Predictions of a model fitted to DFT for real and hypothetical materials (not simulated directly)

compound  space group  method  Fermi velocity vF (rms) [×10⁵ m/s]
Sr3MgPd8  R3m  ML-DFT-r2SCAN  3.8
orthorhombic Pr3Sm3GeB  Pnma, #62  ML-DFT-r2SCAN  1.9
hexagonal Y5Mg6Sc2Zn9Pb6  P63/mmc, #194  ML-DFT-r2SCAN  4.2
tetragonal TiSn3  I4/mmm, #139  ML-DFT-r2SCAN  5.2
orthorhombic FePt6Sn5  Immm, #71  ML-DFT-r2SCAN  5.5
rhombohedral Sr2RhIrCo6  R-3m, #166  ML-DFT-r2SCAN  2.5
orthorhombic YScCo2Al  Imm2, #44  ML-DFT-r2SCAN  2.9
monoclinic Ca2TiRhP4  P2/m, #10  ML-DFT-r2SCAN  4.3
La2Rh2Si  C2/c  ML-DFT-r2SCAN  2.9
tetragonal Mn4SnPd4F2  P-4, #81  ML-DFT-r2SCAN  3.6
orthorhombic Ta2Ru5Al  Pbam, #55  ML-DFT-r2SCAN  3.2
orthorhombic Ba2Fe4Si3As  Amm2, #38  ML-DFT-r2SCAN  2.2
HfNb3Fe2Bi3  P4/mmm  ML-DFT-r2SCAN  3.4
rhombohedral Pd3Fe8Au  R3m, #160  ML-DFT-r2SCAN  4.7
orthorhombic MgAlZnGa8Sn  Cmc21, #36  ML-DFT-r2SCAN  8
rhombohedral ScLa14Nb  R-3m, #166  ML-DFT-r2SCAN  2.4